| formula | symmetry | method | result |
|---|---|---|---|
| RbTaSe3 | Pnma | ML-r2SCAN | high-frequency dielectric constant ε∞ (r2SCAN) 8.1 |
| Ga3IrO6 | R-3 | ML-HSE06 | ion-clamped dielectric constant 4.58 |